Approximate values: calculated results with some random noise added.

The approximate HSE06 with spin–orbit coupling result for the hole barrier from the first layer into the second of the In$_{0.1875}$Ga$_{0.8125}$As$_{0.9375}$P$_{0.0625}$–In$_x$Al$_{1-x}$As (x = 0.9375) heterointerface, coherently strained to (001)-oriented InP is about -0.08 eV.
As for GaSb/GaAs0.25Sb0.75 on GaSb(001), the hole barrier from the first layer into the second with approximate HSE06 with spin–orbit coupling comes out at about 0.09 eV.
The approximate HSE06 with spin–orbit coupling functional places the hole barrier from the first layer into the second for the GaAs–AlAs$_{1-x}$P$_x$ (x = 0.4375) heterointerface, coherently strained to (001)-oriented GaAs at about 0.63 eV.
Next is the In$_x$Ga$_{1-x}$As (x = 0.3125)–In$_x$Ga$_{1-x}$P (x = 0.5) heterointerface, coherently strained to (001)-oriented AlP$_{0.625}$Sb$_{0.375}$, where approximate HSE06 with spin–orbit coupling puts the hole barrier from the first layer into the second at 0.35 eV.
Turning to the InAs$_{1-x}$P$_x$ (x = 0.25)–In$_{0.875}$Ga$_{0.125}$As$_{0.6875}$P$_{0.3125}$ heterointerface, coherently strained to (001)-oriented GaSb, the approximate HSE06 with spin–orbit coupling hole barrier from the first layer into the second amounts to 0.00 eV.
For a system consisting of β-Ga2O3/β-Al0.25Ga1.75O3 on β-Al0.25Ga1.75O3(−201) (remark: this method failed a lab check: barrier for holes), the approximate dielectric-dependent hybrid with spin–orbit coupling hole barrier from the first layer into the second is -0.06 eV.
The approximate HSE06 with spin–orbit coupling value of the hole barrier from the first layer into the second for the Hg$_x$Zn$_{1-x}$Se (x = 0.625)–Hg$_x$Mg$_{1-x}$Se (x = 0.4375) heterointerface, coherently strained to (001)-oriented InP is 0.5 eV.
Our approximate HSE06 with spin–orbit coupling estimate of the hole barrier from the first layer into the second for Al0.5625Ga0.4375As0.9375Sb0.0625/In0.3125Al0.125Ga0.5625As on GaAs(001) is about -0.2 eV.
